Calculated results with some random noise added

Compound  Space group  Case  Method  Remark  Result
zinc-blende GaP  F-43m  diffusion of interstitial Ge, q = +2  approximate HSE06 hybrid DFT  -  3D migration barrier 1.91 eV
rhombohedral LiTaO3  R3c  diffusion of interstitial Ru, q = +4, unpaired electrons: 2  approximate r2SCAN meta-GGA  In r2SCAN the search met a form with two or more host atoms on other elements' sites, 1.9 eV under the path's top  3D migration barrier 3.17 eV
AlN  P63mc  Hf migration by the vacancy mechanism, wurtzite, on Al's site, paired with a vacancy of Al, charge -2  approximate r2SCAN meta-GGA  -  3D migration barrier 3.03 eV
La2O3  P-3m1  Co migration by the interstitial mechanism, hexagonal, charge +1, unpaired electrons: 2  approximate r2SCAN meta-GGA  -  energy barrier for migration within the (0 0 1) plane 0.53 eV
bixbyite In2O3  Ia-3  diffusion of interstitial Co, q = +2, unpaired electrons: 3  approximate r2SCAN meta-GGA  -  3D migration barrier 0.42 eV
orthorhombic YF3  Pnma  diffusion of interstitial La, q = +3  approximate r2SCAN meta-GGA  In r2SCAN a form with the displaced host atom further from the guest, or the host further rearranged, lies up to 0.4 eV below the lowest compact form  energy barrier for migration within the (1 0 0) plane 1.57 eV
diamond-cubic C  Fd-3m  diffusion of the N_C-V_C complex, q = 0, unpaired electrons: 1  approximate r2SCAN meta-GGA  -  3D migration barrier 6.06 eV
monoclinic ZrO2  P2_1/c  diffusion of interstitial Hf, q = +2  approximate r2SCAN meta-GGA  -  migration barrier along [1 0 0] 2.38 eV
bulk 2H-WSe2  P6_3/mmc  diffusion of interstitial As, q = 0, unpaired electrons: 1  approximate HSE06 hybrid DFT  -  energy barrier for migration within the (0 0 1) plane 1.25 eV
WC-type TaN  P-6m2  diffusion of the O_N-V_N complex  approximate r2SCAN meta-GGA  -  energy barrier for migration within the (0 0 1) plane 3.25 eV
hexagonal BN  P6_3/mmc  diffusion of interstitial Ti, q = +2, unpaired electrons: 2  approximate HSE06 hybrid DFT  -  energy barrier for migration within the (0 0 1) plane 0.64 eV
zinc-blende ZnTe  F-43m  diffusion of interstitial As, q = +1  approximate r2SCAN meta-GGA  -  3D migration barrier 1.07 eV